Estimated by a model fitted to DFT

We ran surrogate HSE06 on interstitial H next to interstitial Ni in beta-Ga2O3 (C2/m) (remark: shallow levels aren't counted) and found that its +3/+2 level relative to the VBM is 2.14 eV.